Learned estimates of DFT results for real and hypothetical materials (not calculations):

Formula; Symmetry; System; Theory; Remark; Result
Sr₅Al₂Ga₂TePd₁₁; P3̄m1; -; ML-r²SCAN; -; predicted band gap 0.0 eV
interface between Ti (0001) and LiTaO₃ (112̄0) (lithium niobate type); -; -; ML-r2SCAN+rVV10 with HSE06 band edges; -; electron barrier 0.9 eV
Ca₃Ga₂S₆(022̄1) surface; R3; -; ML-r²SCAN; -; surface energy 0.5 J/m²
RbAuSe; Cmcm; (110) surface; an ML model of the study of adsorption in HSE06+D4 (starting from r2SCAN's structures); -; adsorption energy of H by HSE06+D4 1.3 eV
BaPrAlO4; P212121; at 300 K; ML-r²SCAN; -; isotopically pure lattice thermal conductivity 2.5 W/(m K)
bilayer BaPSe2F; -; -; ML-r2SCAN+rVV10; this method failed a lab check; work of separation 0.29 J/m²
TiH2 on SiGe(110); -; -; ML-r2SCAN with HSE06 band edges; this method failed a lab check; electron barrier 0.5 eV
glassy 83TiO₂–17HfO₂ (mol%); -; -; ML-r²SCAN; a learned potential made the glass; static dielectric constant 29